{"compound": "barium aluminate", "space_group": "P2_1/m, no. 11", "method": "ML-DFT-r2SCAN", "vibrational free energy at 50 K [meV/atom]": 76}
{"compound": "Sr2Ag2SeTeF2", "space_group": "P4mm", "method": "ML-DFT-r2SCAN", "vibrational free energy at 50 K [meV/atom]": 24}
{"compound": "Co1 Hf2 N4 Sr1", "space_group": "Cmcm, no. 63", "method": "ML-DFT-r2SCAN", "vibrational free energy at 50 K [meV/atom]": 60}
{"compound": "F18 Hg2 Mg11 Pb2 Te6", "space_group": "I2_13, no. 199", "method": "ML-DFT-r2SCAN", "vibrational free energy at 50 K [meV/atom]": 41}
{"compound": "Al3 Ir4 V2", "space_group": "Amm2, no. 38", "method": "ML-DFT-r2SCAN", "vibrational free energy at 50 K [meV/atom]": 40}
{"compound": "La1 O6 Sr2 Ta1", "space_group": "P2_1/c, no. 14", "method": "ML-DFT-r2SCAN", "vibrational free energy at 50 K [meV/atom]": 52}
{"compound": "Ge1 S4 Tl4", "space_group": "Cc, no. 9", "method": "ML-r2SCAN+rVV10", "vibrational free energy at 50 K [meV/atom]": 22}
{"compound": "Li1 S4 Si1 Sr4", "space_group": "Pban, no. 50", "method": "ML-r2SCAN+rVV10", "vibrational free energy at 50 K [meV/atom]": 34}
{"compound": "TeGe", "space_group": "P213", "method": "ML-DFT-r2SCAN", "vibrational free energy at 50 K [meV/atom]": 19}
{"compound": "Cs1 F7 Pd1 Rb3 Tl1", "space_group": "P-1, no. 2", "method": "ML-DFT-r2SCAN", "vibrational free energy at 50 K [meV/atom]": 29}
{"compound": "Ca2 Mn4 O14 Sb1 Te1", "space_group": "P-1, no. 2", "method": "ML-r2SCAN+U", "vibrational free energy at 50 K [meV/atom]": 70}
{"compound": "In2 Mn1 O6 Zn1", "space_group": "R3, no. 146", "method": "ML-r2SCAN+U", "vibrational free energy at 50 K [meV/atom]": 65}
{"compound": "LiAl(BeO2)2", "space_group": "Pbcn", "method": "ML-DFT-r2SCAN", "vibrational free energy at 50 K [meV/atom]": 102}
{"compound": "F4 In2 Na1", "space_group": "P2_1/c, no. 14", "method": "ML-DFT-r2SCAN", "vibrational free energy at 50 K [meV/atom]": 35}
{"compound": "Sr3Sn3HfS8", "space_group": "R-3m", "method": "ML-r2SCAN+rVV10", "vibrational free energy at 50 K [meV/atom]": 28}
{"compound": "Ga1 Ho2 O6 Te1", "space_group": "P2_1/c, no. 14", "method": "ML-r2SCAN+U", "vibrational free energy at 50 K [meV/atom]": 57}
{"compound": "zinc silicon arsenide", "space_group": "P-4m2, no. 115", "method": "ML-r2SCAN+rVV10", "vibrational free energy at 50 K [meV/atom]": 39}
{"compound": "As5 Ca6 In1", "space_group": "P6_3/mcm, no. 193", "method": "ML-DFT-r2SCAN", "vibrational free energy at 50 K [meV/atom]": 26}
{"compound": "B2 Ru4 V3", "space_group": "P4/mmm, no. 123", "method": "ML-DFT-r2SCAN", "vibrational free energy at 50 K [meV/atom]": 52}
{"compound": "Cr3 H6 O14 Rb1 S2", "space_group": "R-3m, no. 166", "method": "ML-r2SCAN+U", "vibrational free energy at 50 K [meV/atom]": 139}
{"compound": "O2Mg", "space_group": "P1", "method": "ML-r2SCAN+rVV10", "vibrational free energy at 50 K [meV/atom]": 77}
{"compound": "Ba3 Ca2 O5", "space_group": "Cm, no. 8", "method": "ML-DFT-r2SCAN", "vibrational free energy at 50 K [meV/atom]": 39}
{"compound": "Ag3 As4 Li3 Na6", "space_group": "C222_1, no. 20", "method": "ML-r2SCAN+rVV10", "vibrational free energy at 50 K [meV/atom]": 29}
{"compound": "Rh5 Sc1", "space_group": "Cmmm, no. 65", "method": "ML-DFT-r2SCAN", "vibrational free energy at 50 K [meV/atom]": 31}